Estimates, from a fitted model

Columns: ML-estimated lattice constant a [angstroms]; ML-estimated polycrystalline Young's modulus [gigapascals]; ML-estimated thermal conductivity [W/(m K)]; ML-estimated formation enthalpy per atom [eV/atom]; ML-estimated shear modulus μ [GPa]
SmSrSbSe (P4/nmm, No. 129), 4.588 76 1.88 -1.7 31.4
TiMnGe (P-62m, No. 189), 6.227 197 6.9 -0.56 77
BrNaNiO6 (P312, No. 149), 4.830 72 4.55 -0.56 27.4
P42/mnm Ge0.22Sn0.78O2, 4.700 273 38.2 -2.0 106
LaSiI (I4/mmm, No. 139), 4.273 41.4 12.4 -1.3 16.8
P6/mmm LaPdPt4, 5.290 207 26.1 -0.66 77
Li6PS5Br (F-43m, No. 216), 9.52 40.2 1.53 -1.3 16.1
InCoCu (P63/mmc, No. 194), 4.199 125 20.1 0.01 45.4
MnNi7 (Fm-3m, No. 225), 5.366 220 85 -0.10 86
P42/mnm ZnCo2, 3.694 159 37.6 -0.05 58
Ba2CaGe2S6O (P-421m, No. 113), 10.32 51 0.97 -1.7 19.9
CsBe4P3 (R-3m, No. 166), 3.739 108 6.3 -0.51 46.2
NdPPtO (P4/nmm, No. 129), 4.059 131 5.9 -2.1 50.1
Fm-3m Ni7Rh, 5.067 224 97 -0.02 84
R-3m NaHfSe2, 3.818 77 7.9 -1.5 29.9
P6/mmm YSi1.6199Ge0.0501, 6.115 131 12.9 -0.70 51
AsBaSc (P63/mmc, No. 194), 4.388 69 1.69 -1.1 27.7
Rb2Ti2O9 (R3, No. 146), 8.48 55 1.37 -2.0 20.6